Compound	Space group	Case	Method	C_v-weighted anharmonic phonon linewidth as % of frequency
Cs4MnF6	R-3c, no. 167	for T = 300 K	ML-r2SCAN	7.71
YMoS4Cl	C2/m, no. 12	for T = 300 K	ML-r2SCAN	2.80
BaLaCsTe2Se	Cmcm, no. 63	for T = 300 K	ML-r2SCAN+rVV10	2.18
SrV2O5	Pmmn, no. 59	for T = 300 K	ML-r2SCAN+U	1.53
Y6SO12	R-3, no. 148	for T = 300 K	ML-r2SCAN	2.14
PAsS3	P21/c, no. 14	for T = 300 K	ML-r2SCAN+rVV10	1.25
Zn5Cd3Ga2Ag2Se12	I4/mmm, no. 139	for T = 300 K	ML-r2SCAN	5.84
Al2Zn6Ga2Se3S9	I-4, no. 82	for T = 300 K	ML-r2SCAN	1.17
Na2Cu(NO3)4	P21/c, no. 14	for T = 300 K	ML-r2SCAN	6.98
silver indium tungstate	Cm, no. 8	for T = 300 K	ML-r2SCAN	3.16
YbLuAlB3O9	R3	at 300 K	ML-r2SCAN	1.74
hafnium pyrophosphate	P-3m1, no. 164	for T = 300 K	ML-r2SCAN	3.61
TlYTe2	R-3m	at 300 K	ML-r2SCAN+rVV10	2.93
LiIn3P2Se2	P-1, no. 2	for T = 300 K	ML-r2SCAN+rVV10	1.00
CdIBr2	P-1	at 300 K	ML-r2SCAN+rVV10	5.93
Ag2SnSe2S	Cmc21, no. 36	for T = 300 K	ML-r2SCAN	7.90
Ca3P6O6N8	P-3	at 300 K	ML-r2SCAN	3.85
Ca12ScIn7S4O20	C2221	at 300 K	ML-r2SCAN	2.68
Li2CoAlO4	C2/m, no. 12	for T = 300 K	ML-r2SCAN+U	1.33
Cs2Al2O(NbO4)2	P-1, no. 2	for T = 300 K	ML-r2SCAN	4.07
TlIn7S12	Imm2, no. 44	for T = 300 K	ML-r2SCAN+rVV10	3.93
BaSrZnTe3	Pnma, no. 62	for T = 300 K	ML-r2SCAN+rVV10	2.13
P4N5	I4/m, no. 87	for T = 300 K	ML-r2SCAN	0.98
As16O41	C2	at 300 K	ML-r2SCAN	1.59